Estimates for ideal, clean interfaces

surrogate r²SCAN+rVV10 gives hexagonal Nb3Te4(10-10) grown on cubic Ir3Ge7(110) a separation work of 1.52 J m-2.